We used a machine-learned model to estimate what the named method would give for every value below; these are not calculations or measurements. Some random noise has been added.

The short answer is that the ML-hybrid DFT (HSE06) defect-defect binding energy for an adsorbed Sc atom and Ga substituting for Mo on neighbouring sites in ML MoS2 (remark: all defects neutral) is about 4.8 eV.
Note on the complex formed by an interstitial Sc atom and Y incorporated on the Si sublattice (Sc(i)–Y(Si)) in zircon-type ZrSiO4: binding energy (> 0 is attractive) for neutral defects with ML-hybrid DFT (HSE06) is 6.94 eV.
For the relaxed separation energy per unit area of Co(0001) on TiO2(101) (rutile structure) with C at a coverage of 0.13 ML between them (remark: this method failed a lab check: a work of adhesion's change between two substrates), ML-r2SCAN+rVV10 yields about 1.08 J/m².
According to ML-hybrid DFT (HSE06), the incremental interstitial binding energy for Si containing a single F interstitial attached to a vacancy with three Ga on neighbouring lattice sites (remark: all defects neutral) equals 3.1 eV.
Method: ML-hybrid DFT (HSE06); property: binding energy Eb (neutral defects, energy released on pairing); structure: aluminum at the molybdenum position next to antimony at the molybdenum position (Al_Mo–Sb_Mo) in molybdenite (MoS2) (P63/mmc); value: about 0.2 eV.
If ML-hybrid DFT (HSE06) is used for one Se atom in place of a host Mo atom as a nearest neighbour of a single S adatom in ML MoTe2, the resulting binding energy (neutral pair relative to its separate neutral parts, positive if bound) is 1.9 eV.
The ML-DFT (r2SCAN) segregation energy (energy change on moving the dopant from inside the semiconductor to its most stable interface site) for an interface between NiSi2 and Ge(111) containing an interstitial Pt atom (remark: an idealized interface) is -1.3 eV.
For the work of separation after relaxation of TaN(001) (rock salt structure) covered first with B at 0.80 monolayer coverage and then with Sn(100) (remark: not checked against measurements), ML-DFT (r2SCAN) yields 1.2 J/m².
ML-hybrid DFT (HSE06) puts the trapping energy (energy released when the neutral cluster binds one more neutral interstitial) for the defect in diamond-cubic Ge (Fd-3m) made by adding an extra Mo atom between lattice sites to the vacancy-dopant cluster InV at 2.65 eV.
At the ML-hybrid DFT (HSE06) level, the binding energy (positive if they attract) (between neutral defects) for Sc on Si's site next to interstitial Au in zinc-blende SiGe (F-43m, an ordered alloy) is 2.4 eV.
The binding energy E_b (energy released on pairing) for neutral defects that ML-hybrid DFT (HSE06) assigns to a substitutional bromine impurity at the arsenic site adjacent to a substitutional zinc impurity at the aluminum site in zinc-blende AlAs (F-43m) is 2.79 eV.
As for an extra Cr atom between lattice sites at the Si(001) face beneath a layer of La (remark: an idealized interface), the best-site segregation energy with ML-DFT (r2SCAN) comes out at -1.8 eV.
With ML-DFT (r2SCAN), the relaxed film-substrate work of separation for RuO2(110) (rutile type) coated with Ni(111), with S at an areal density of 10.2 nm^-2 at the boundary (remark: not checked against measurements) is 0.4 J/m².
Checked the ML-hybrid DFT (HSE06) pairing energy for neutral defects (positive = bound) for Pd on Sn's site next to interstitial W in alpha-SnO (P4/nmm) and got 1.35 eV.
ML-r2SCAN+rVV10 puts the relaxed separation energy per unit area for the Bi(0001)/Al2O3(0001) (corundum structure) interface with 2.2 atoms of Ti per square nanometre (remark: this method failed a lab check: a work of adhesion's change between two substrates) at about 1.09 J/m².
The predicted attachment energy (one extra neutral interstitial joining a neutral cluster, positive if bound) for one C atom in an interstitial position held at the vacancy-dopant cluster As3V in diamond-cubic Ge (Fd-3m), using ML-hybrid DFT (HSE06), is 1.6 eV.
